ML estimates for real and hypothetical materials (not simulated directly):

With ML-r2SCAN+U, we obtain for the (001) surface plane of KLi3Fe(C2O4)3 (C2/c) (from the bulk band edges) an ionization energy of 4.76 eV. With ML-HSE, we obtain for the (001) surface plane of V2(BF4)F6 (P1) (from the bulk band edges) an ionization energy of 9.75 eV. With ML-HSE, we obtain for the (011) surface plane of MgCoCrO4 (Imma) (from the bulk band edges) an ionization energy of 4.71 eV. With ML-r²SCAN, we obtain for the (11-1) surface plane of Tl6MoO6 (Cm) (from the bulk band edges) an ionization energy of 4.95 eV. Calculations on the (111) surface plane of NdAgCl4 (P-1) (from the bulk band edges) with ML-HSE (remark: 4f levels left out) yield an ionization energy of 7.67 eV. Calculations on the (001) surface plane of KNbO3 (P-1) (from the bulk band edges) with ML-r²SCAN yield an ionization energy of 4.70 eV. Calculations on the (112) surface plane of Li8OS3 (I4/mmm) (from the bulk band edges) with ML-HSE yield an ionization energy of 5.04 eV. Calculations on the (131) surface plane of K3Bi2ScTe6 (C2/m) (from the bulk band edges) with ML-r²SCAN yield an ionization energy of 4.76 eV. With ML-r²SCAN, we obtain for the (011) surface plane of Ba3Sb2O6 (P-1) (from the bulk band edges) an ionization energy of 4.16 eV. With ML-HSE, we obtain for the (010) surface plane of Ba4LaSbO8 (Cmmm) (from the bulk band edges) an ionization energy of 4.40 eV. Calculations on the (11-20) surface plane of La3BeCeS7 (P63) (from the bulk band edges) with ML-HSE yield an ionization energy of 4.18 eV. With ML-r²SCAN, we obtain for the (100) surface plane of NaBrO3 (P213) (from the bulk band edges) an ionization energy of 7.00 eV. Calculations on the (010) surface plane of LiGdAs2O7 (C2) (from the bulk band edges) with ML-HSE yield an ionization energy of 8.57 eV. Calculations on the (111) surface plane of ordered Be2Te0.5S2.5 (C2/m) (from the bulk band edges) with ML-HSE yield an ionization energy of 5.80 eV. With ML-HSE, we obtain for the (101) surface of MgHgCd2Se4 (I-42m) (from the bulk band edges) an ionization energy of 6.46 eV. Calculations on the (11-20) surface plane of Ga14BiAsSe40 (P63) (from the bulk band edges) with ML-HSE yield an ionization energy of 5.94 eV. Calculations on the (331) surface plane of fluorite CaF2 (from the bulk band edges) with ML-HSE yield an ionization energy of 8.93 eV. With ML-HSE, we obtain for the (10-1) surface plane of Se18H20Cu2I2N2O4S2 (P-1) (from the bulk band edges) an ionization energy of 5.85 eV. Calculations on the (011) surface plane of Li2GeTeS2 (Imm2) (from the bulk band edges) with ML-HSE yield an ionization energy of 6.00 eV. With ML-HSE, we obtain for the (110) surface plane of Ca3SbI3 (I4132) (from the bulk band edges) an ionization energy of 4.96 eV. With ML-HSE, we obtain for the (10-10) surface plane of CaIn2P2 (P63/mmc) (from the bulk band edges) an ionization energy of 3.09 eV. Calculations on the (0001) surface plane of RuMoF6 (R-3) (from the bulk band edges) with ML-r2SCAN+U yield an ionization energy of 6.62 eV. Calculations on the (001) surface of Al4Ga4Sb7As (I-42d) (from the bulk band edges) with ML-HSE yield an ionization energy of 4.96 eV. Calculations on the (010) surface plane of Bi3TaO8 (Pc) (from the bulk band edges) with ML-r²SCAN yield an ionization energy of 6.07 eV.